# Estimates from a network trained on simulations for known or invented materials (not first-principles results)

When tetragonal CaCoSn$_4$ [I4/mcm] is calculated with ML-r²SCAN, the plasma frequency is 3.1 eV. We ran ML-r²SCAN on tetragonal YAuAlGa$_2$ [I$\bar{4}$m2] and found that its plasma frequency is 4.6 eV. When SrNb8GePd2F [P3m1] is calculated with ML-r²SCAN, the plasma frequency is 2.8 eV. When tetragonal Sc$_6$VAgRh$_3$ [I4$_1$/amd] is calculated with ML-r²SCAN, the plasma frequency is 2.2 eV. When orthorhombic IrPtGa$_3$ [Pnc2] is calculated with ML-r²SCAN, the plasma frequency is 4.3 eV. When tetragonal Zr$_2$In$_4$Ge$_4$Ir$_3$Rh$_5$ [P4/mbm] is calculated with ML-r²SCAN, the plasma frequency is 2.9 eV. When hexagonal SrFe$_6$As$_4$ [P$\bar{6}$m2] is calculated with ML-r²SCAN, the plasma frequency is 1.5 eV. When Co6Pt16Ge7 [Fm-3m] is calculated with ML-r²SCAN, from the Fermi surface, the mean plasma frequency is 2.4 eV.